Estimates for ideal, clean interfaces

{"formula": "Im-3m K(111) on R-3m Sb(0001)", "xc": "surrogate r2SCAN+rVV10", "work of separation [J/m²]": 0.7}
{"formula": "CsPbCl3(100) with a CrB4(101) overlayer", "xc": "surrogate r2SCAN+rVV10", "remark": "this method failed a lab check: work of separation", "work of separation [J/m²]": 0.7}
{"formula": "Co2FeAl(110) with a PtAl(110) overlayer", "xc": "surrogate r2SCAN+rVV10", "work of separation [J/m²]": 3.5}
{"formula": "Rh(111) in contact with VB(101)", "xc": "surrogate r2SCAN+rVV10", "remark": "this method has passed no lab check, and failed one on pairs that react", "work of separation [J/m²]": 4.8}
{"formula": "Sc2O2S(0001) with a PtGe2(110) overlayer", "xc": "surrogate r2SCAN+rVV10", "remark": "this method failed a lab check: work of separation", "work of separation [J/m²]": 0.4}
{"formula": "Ce(001) on Ga2O3(100) (β-gallia structure)", "xc": "surrogate r2SCAN+rVV10", "remark": "this method failed a lab check: a work of adhesion's change between two substrates", "work of separation [J/m²]": 1.6}
{"formula": "I4/mmm ZrH2(101) on Pm-3m Ti3InN(100)", "xc": "surrogate r2SCAN+rVV10", "work of separation [J/m²]": 2.8}
{"formula": "LuS(100) with a FeB(210) overlayer", "xc": "surrogate r2SCAN+rVV10", "work of separation [J/m²]": 2.1}
{"formula": "Ba3TiS5(001) with a ZrRh3(100) overlayer", "xc": "surrogate r2SCAN+rVV10", "remark": "this method failed a lab check: work of separation", "work of separation [J/m²]": 1.5}
{"formula": "Cu2ZnGeSe4(101) with an Al(110) overlayer", "xc": "surrogate r2SCAN+rVV10", "remark": "this method failed a lab check: work of separation", "work of separation [J/m²]": 1.3}
{"formula": "hexagonal NbN(10-10) with a β-W(110) overlayer", "xc": "surrogate r2SCAN+rVV10", "work of separation [J/m²]": 4.1}
{"formula": "SrS(100) with a ScPdSb(110) overlayer", "xc": "surrogate r2SCAN+rVV10", "work of separation [J/m²]": 0.8}